Estimated by a model fitted to DFT

Compound & Functional & Remark & W$_{sep}$ [J m⁻²] \\
\hline
Bi$_{2}$O$_{2}$Te(112) (I4/mmm) grown on Ca$_{3}$V$_{2}$O$_{8}$(100) (C2/m) & surrogate r2SCAN+rVV10 & - & 1.2 \\
NbTe$_{4}$(100) (P4/mcc) grown on BP(110) (F$\bar{4}$3m) & surrogate r2SCAN+rVV10 & this method failed a lab check: work of separation & 0.4 \\
Ca(001) in contact with Li$_{2}$SiO$_{3}$(100) (lithium metasilicate type) & surrogate r2SCAN+rVV10 & this method failed a lab check: a work of adhesion's change between two substrates & 0.6 \\
Pb(111) in contact with LaOCl(001) (matlockite type) & surrogate r2SCAN+rVV10 & this method failed a lab check: a work of adhesion's change between two substrates & 0.3 \\